Machine-learning estimates, not calculations

Q: What does ML-predicted HSE06 hybrid DFT give for the Sb_Si-F_i associate in 4H-SiC in P6_3mc?
A: The binding energy of the complex (isolated defects minus complex) for Sb_Si⁺¹ + F_i⁺¹ -> (Sb_Si-F_i)⁺² is -0.45 eV.

Task: estimate the ML-predicted HSE06 hybrid DFT result for the Ba_Zn-W_In associate in InGaZnO4 in P2/m (an ordered alloy).
Answer: binding energy of the complex (isolated defects minus complex) for neutral defects 0.11 eV

Q: What does ML-estimated HSE06 hybrid DFT give for the Be_i-N_i associate in wurtzite GaN (remark: shallow levels aren't counted)?
A: The E(+3/+2) - E_VBM is 0.14 eV.

Q: What does ML-HSE06 hybrid DFT give for the Fe_Al-Ge_Al associate in wurtzite AlN in P6_3mc?
A: The binding energy of the complex (isolated defects minus complex) for p-type limit, EF = Ev is -0.42 eV.

Q: What does estimated HSE06 hybrid DFT give for the In_Hf-Na_Hf associate in m-HfO2?
A: The binding energy of the complex (isolated defects minus complex) for In_Hf⁻¹ + Na_Hf⁰ -> (In_Hf-Na_Hf)⁻¹ is 0.63 eV.

Task: estimate the ML-HSE06 hybrid DFT result for In on Ge's site next to interstitial N in rutile GeO2 in P42/mnm.
Answer: binding energy of the complex (isolated defects minus complex) for EF = Ev + Eg/2 0.59 eV

Task: estimate the surrogate HSE06 hybrid DFT result for the S_Sb-Vac_Sb associate in zinc-blende GaSb.
Answer: binding energy of the complex (isolated defects minus complex) for n-type limit, EF = Ec 0.66 eV

Q: What does ML-predicted HSE06 hybrid DFT give for the Be_Si-La_Si associate in zircon-type HfSiO4 (remark: shallow levels aren't counted)?
A: The E(+1/0) - E_VBM is 1.1 eV.

Q: What does estimated HSE06 hybrid DFT give for the Cl_O-F_O associate in hexagonal La2O3?
A: The binding energy of the complex (isolated defects minus complex) for Cl_O⁰ + F_O⁻¹ -> (Cl_O-F_O)⁻¹ is 0.35 eV.

Task: estimate the ML-HSE06 hybrid DFT result for the Al_Si-Fe_i associate in beta-Si3N4.
Answer: binding energy of the complex (isolated defects minus complex) for neutral defects 3.42 eV

Q: What does ML-predicted HSE06 hybrid DFT give for the K_W-Vac_W associate in tungstenite (WS2) in P6_3/mmc?
A: The binding energy of the complex (isolated defects minus complex) for K_W⁺¹ + Vac_W⁰ -> (K_W-Vac_W)⁺¹ is 3.29 eV.

Q: What does estimated r2SCAN meta-GGA give for Ru hopping between interstitial positions in LiTaO3 in R3c (rhombohedral, q = 0)?
A: The migration barrier is 1.37 eV.